Surrogate-model predictions

ML-predicted hybrid DFT (HSE06) run on diamond (C), O interstitial defect next to a vanadium interstitial defect (remark: shallow levels aren't counted) finished: trap level E_t − E_v (2+/1+) = 1.47 eV
ML-hybrid DFT (HSE06) run on Si, F–C complex (F_Si–C_i) (remark: shallow levels aren't counted) finished: trap level E_t − E_v (0/1−) = 0.89 eV
ML-predicted hybrid DFT (HSE06) run on polar orthorhombic HfO2 in No. 29, C–Li complex (C_O–Li_i) (remark: shallow levels aren't counted) finished: trap level E_t − E_v (3+/1+) = 2.77 eV
estimated hybrid DFT (HSE06) run on α-Al2O3, C–Te complex (CAl–TeO) (remark: shallow levels aren't counted) finished: trap level E_t − E_v (2−/3−) = 6.24 eV